Neural-network predictions for materials that may not exist:

LiOH(001) grown on cubic CdSe(110), lattice match 2
functional: ML-r2SCAN+rVV10
remark: this method failed a lab check
work of separation: 0.15 J/m^2

rhombohedral Y4Sb2Pd3Au15 in R-3m, #166, Au–Pd antisite pair, charge: 0
functional: ML-DFT (r2SCAN)
antisite pair formation energy (nearby sites): 0.00 eV

orthorhombic FrGe2P3 in Cmc21, #36, (530) facet
functional: ML-DFT (r2SCAN)
ionization potential (IP): 4.03 eV

monoclinic Bi2RhS4 in C2/m, #12, (20-1) facet
functional: an ML model of the study of adsorption in HSE06+D4 (starting from r2SCAN's structures)
adsorption energy ΔE_N calculated with HSE06+D4: 1.71 eV

NbRuP in Pmma, Nb and Ru on each other's sites, charge: 0
functional: ML-DFT (r2SCAN)
antisite pair formation energy (nearby sites): 1.46 eV

Sb8O in I4/mmm, (001) surface
functional: ML-DFT (r2SCAN)
surface energy: 0.16 J/m^2

In0.8125Ga0.1875As0.6875P0.3125/In0.5Al0.375Ga0.125As on InP(110)
functional: ML-HSE06+SOC
remark: this method failed a lab check
band offset VBM(In0.8125Ga0.1875As0.6875P0.3125) − VBM(In0.5Al0.375Ga0.125As): 0.13 eV

orthorhombic Ca6Au5 in Immm, #71, neutral V_{Au}, under gold-rich conditions
functional: ML-DFT (r2SCAN)
energy of formation: 1.51 eV

monoclinic Mg(O2)3 in C2/c, #15, neutral V_{Mg}, under magnesium-rich conditions
functional: ML-DFT (r2SCAN)
energy of formation: 6.15 eV

K(110)/CaO(110) (rock salt structure) interface
functional: ML-r2SCAN+rVV10 with HSE06 band edges
n-type SBH: 1.47 eV

P-43m Cu3TaSe4(110) on I-42d CuGaS2(110)
functional: ML-r2SCAN+rVV10
remark: this method failed a lab check
work of separation: 0.65 J/m^2

InGaN2 in I-42d, Mg on In's site
functional: ML-DD-RSH-CAM
remark: further charges may be stable
(0/-) charge transition level above the VBM: 0.15 eV

Ru(O) alloy at 900 K
functional: ML-DFT (r2SCAN)
Gibbs energy of GB segregation: -1.40 eV

tetragonal ZrAg2Si2 in I4/mmm, #139
functional: ML-DFT (r2SCAN)
estimated electronic band gap: 0.00 eV

non-crystalline silicon barium aluminum oxynitride (Ba/(Si+Ba+Al) = 0.46, Al/(Si+Ba+Al) = 0.06, N/(N+O) = 0.1)
functional: ML-r2SCAN+rVV10
remark: a learned potential made the glass
elastic modulus: 59 GPa

orthorhombic Hf2Ag4Zn3 in Fmmm, #69
functional: ML-DFT (r2SCAN)
bare plasma frequency ωpl: 4.05 eV

orthorhombic Cu2SnTeS2 in Imm2, #44
functional: ML-r2SCAN+rVV10
modulus of rigidity (G): 26.2 GPa

non-crystalline magnesium silicon oxynitride (Si/(Mg+Si) = 0.19, N/(N+O) = 0.46)
functional: ML-r2SCAN+rVV10
remark: a learned potential made the glass
density (d): 2.86 g cm⁻³

orthorhombic Zn2PN3 in Cmc21, #36, N–P antisite pair, charge: 0
functional: ML-DFT (r2SCAN)
antisite pair formation energy (nearby sites): 8.70 eV

Sc3In6P2O19 in C2, O migration by the interstitial mechanism, charge: 2, path: the easiest
functional: ML-r2SCAN on a learned potential's paths
diffusion energy barrier: 1.15 eV

non-crystalline silicon yttrium oxynitride (Y/(Si+Y) = 0.34, N/(N+O) = 0.54)
functional: ML-r2SCAN with HSE06's shift
remark: a learned potential made the glass; this method failed a lab check
estimated Tauc gap: 4.44 eV

tetragonal ordered MgTe0.5S0.5 in I-42d, #122, S_{Mg}
functional: ML-r2SCAN+rVV10 with HSE06 band edges
remark: further charges may be stable
(0/-) charge transition level above the VBM: 1.84 eV

Hg3Te2I2 in Cmm2
functional: ML-r2SCAN+rVV10
effective mass of electrons: 0.181 m_e

Cu(H) alloy at 750 K
functional: ML-DFT (r2SCAN)
Gibbs energy of GB segregation: -0.20 eV